# Output of a DFT surrogate for real and hypothetical materials

[ML-r2SCAN+U] MnBi3Ru2O9 [R-3]: mean electron effective mass = 2.77 m_e
[ML-r2SCAN+rVV10] C11H16N2O2S [P-1]: mean electron effective mass = 6.3 m_e
[ML-r2SCAN] Na3Al7O12 [P-1]: mean electron effective mass = 0.45 m_e
[ML-r2SCAN+rVV10, without spin-orbit coupling, over all directions] MgHg3Te4 [Pmn21]: mean electron effective mass = 0.061 m_e
[ML-r2SCAN] RbNaTcF6 [P-31c]: mean electron effective mass = 47 m_e
[ML-r2SCAN] Rb2LiAsF6 [Fm-3m]: mean electron effective mass = 2.03 m_e
[ML-r2SCAN] K4Be3SrF12 [Im-3m]: mean electron effective mass = 0.60 m_e
[ML-r2SCAN+rVV10] Mg3V2O8 [C2/m]: mean electron effective mass = 7.7 m_e
[ML-r2SCAN+rVV10] Ac3BiSc2S6 [Cmc21]: mean electron effective mass = 0.57 m_e
[ML-r2SCAN] K6TaNb5O18 [P-42m]: mean electron effective mass = 0.57 m_e
[ML-r2SCAN+rVV10] ZrV2TePt3S14 [P-1]: mean electron effective mass = 1.85 m_e
[ML-r2SCAN+U] NaAlNiAgF7 [P-1]: mean electron effective mass = 0.62 m_e
[ML-r2SCAN] K4Sc3BiO8 [R-3m]: mean electron effective mass = 1.27 m_e
[ML-r2SCAN] LaFe2AgRhF13 [P-31c]: mean electron effective mass = 31 m_e
[ML-r2SCAN] RbCB5 [P21/c]: mean electron effective mass = 0.53 m_e
[ML-r2SCAN] Zr3SnMo8O32 [C2]: mean electron effective mass = 3.6 m_e
[ML-r2SCAN+rVV10] Sr2MgAs2 [Ibam]: mean electron effective mass = 0.41 m_e
[ML-r2SCAN] BaVSb2RhSe4S3 [R3m]: mean electron effective mass = 2.9 m_e
[ML-r2SCAN] NpWF6 [P2/m]: mean electron effective mass = 20.4 m_e
[ML-r2SCAN+rVV10] CsCaVS4 [P21/m]: mean electron effective mass = 2.10 m_e
[ML-r2SCAN] Na2MnNpSe4 [P2/m]: mean electron effective mass = 7.2 m_e
[ML-r2SCAN] CaMgPb2F8 [P1]: mean electron effective mass = 0.98 m_e
[ML-r2SCAN+rVV10] LiErTe2 [P63/mmc]: mean electron effective mass = 0.42 m_e
[ML-r2SCAN] Ca2ZrSnO6 [Fmm2]: mean electron effective mass = 0.54 m_e
[ML-r2SCAN+rVV10] Ba5CaBr12 [C2/m]: mean electron effective mass = 0.71 m_e
[ML-r2SCAN] Mg2InSbN4 [Pmn21]: mean electron effective mass = 0.191 m_e
[ML-r2SCAN+rVV10] MgCd3Te4 [P-4m2]: mean electron effective mass = 0.137 m_e
[ML-r2SCAN] Ba2AuBi [Fm-3m]: mean electron effective mass = 0.186 m_e
[ML-r2SCAN+rVV10] C10H8Mo2O5 [Ima2]: mean electron effective mass = 7.3 m_e
[ML-r2SCAN] Na2SnF7 [C2/c]: mean electron effective mass = 17.7 m_e
[ML-r2SCAN+U] NiMoO(PO4)2 [Pnma]: mean electron effective mass = 5.3 m_e
[ML-r2SCAN+rVV10] Ag6Bi3Br5Cl10 [P21]: mean electron effective mass = 1.55 m_e